Machine-learning estimates, not calculations

Ru in P63/mmc, Li(Ru) diffusing via V(Ru), hcp by estimated r2SCAN => energy barrier for diffusion (excluding formation) 1.9 eV
ZnTe in F-43m, migration of interstitial Sb, zinc-blende, charge +2 by ML-estimated r2SCAN => diffusion barrier 0.95 eV
BN in F-43m, migration of interstitial Pd, zinc-blende, charge 0 by ML-estimated r2SCAN => long-range migration barrier 1.11 eV
GeO2, Fe_int [0], α-quartz by ML-estimated r2SCAN => activation energy for migration 0.47 eV
SiC, mobile interstitial N carrying total charge +1, 4H by ML-HSE06 => activation energy for migration 2.63 eV
diamond, Bi_C bound to a nearest-neighbour C vacancy carrying total charge -2 by ML-r2SCAN => energy barrier for diffusion (excluding formation) 9.5 eV
In2O3 in Ia-3, N atom at an interstitial site in the -1 charge state, bixbyite by ML-estimated r2SCAN => migration barrier 1.84 eV
SrTiO3 in I4/mcm, Si_i, q = +2, tetragonal by ML-predicted HSE06 => rate-limiting migration barrier 1.3 eV
Sc2O3 in Ia-3, Nb_int, q = +5, bixbyite by ML-predicted r2SCAN => migration barrier 2.45 eV
cuprite Cu2O, diffusing Sn interstitials in the +4 charge state by estimated r2SCAN => kinetic barrier to long-range diffusion 1.04 eV
Y2O3 in Ia-3, Co on interstitial sites, q = 0, bixbyite by ML-r2SCAN => long-range migration barrier 0.76 eV
CdTe in F-43m, interstitial Co atom, q = -1, zinc-blende by surrogate r2SCAN => migration energy 0.6 eV
TiSi2 in Fddd, Zn hopping via vacancies, C54, on Si's site, paired with a vacancy of Si by surrogate r2SCAN => diffusion barrier 1.09 eV
TiO2 in I41/amd, P atom at an interstitial site [+1], anatase by surrogate r2SCAN => migration barrier 1.37 eV
ZrO2, interstitially diffusing Ga with charge -1, tetragonal by ML-estimated r2SCAN => migration energy 1.19 eV
hcp Co, C on Co moving with a neighbouring V_Co by ML-r2SCAN => kinetic barrier to long-range diffusion 0.92 eV